Formula	Symmetry	System	Theory	Remark	Formation energy E_f of the defect with charge +1 for a Fermi level at the top of the valence band [eV]
SrBa2TeO6	No. 148	La_Sr defect, at the allowed chemical potentials that minimize its formation energy	ML-r2SCAN with HSE06 band edges	further charges may be stable	-2.9
potassium gold tin sulfide K2Au2SnS4	No. 2	As_S defect, at the allowed chemical potentials that minimize its formation energy	ML-r2SCAN+rVV10 with HSE06 band edges	further charges may be stable	0.8
sodium orthotantalate	No. 31	Mg_Na defect, at the allowed chemical potentials that minimize its formation energy	ML-r2SCAN with HSE06 band edges	further charges may be stable	-3.7
calcium telluride	No. 225	Pd_Ca defect, at the allowed chemical potentials that minimize its formation energy	ML-r2SCAN+rVV10 with HSE06 band edges	further charges may be stable	1.6
strontium indium phosphide Sr3In2P4	No. 15	H_i defect, at the allowed chemical potentials that minimize its formation energy	ML-r2SCAN with HSE06 band edges	further charges may be stable	0.5
indium germanate	No. 227	Cu_O defect, at the allowed chemical potentials that minimize its formation energy	ML-r2SCAN with HSE06 band edges	further charges may be stable	0.0
Mg2ZnSe2S	Cmc21	Br on S's site, in the growth that favours it most	ML-r2SCAN with HSE06 band edges	further charges may be stable	-1.7
Al3CuAs2Se2	No. 115	Te_As defect, at the allowed chemical potentials that minimize its formation energy	ML-r2SCAN with HSE06 band edges	further charges may be stable	-0.1
Li6NCl3	No. 73	H_i defect, at the allowed chemical potentials that minimize its formation energy	ML-r2SCAN with HSE06 band edges	further charges may be stable	-1.0
Nb3Ho2AsO13	No. 15	W_Nb defect, at the allowed chemical potentials that minimize its formation energy	ML-r2SCAN with HSE06 band edges	further charges may be stable	-3.0
germanium diselenide	No. 14	Te_Se defect, at the allowed chemical potentials that minimize its formation energy	ML-r2SCAN+rVV10 with HSE06 band edges	further charges may be stable	0.1
CaMn2Ge4S6	Pbca	Mn vacancy, in the growth that favours it most	ML-r2SCAN with HSE06 band edges	further charges may be stable	1.0